Rough figures, taken from calculations and perturbed at random

Interstitial As in charge state -1 in Al2O3 (θ-phase) was studied in approximate r2SCAN, where its hopping barrier for long-range diffusion (along [0 1 0]) equals 0.17 eV.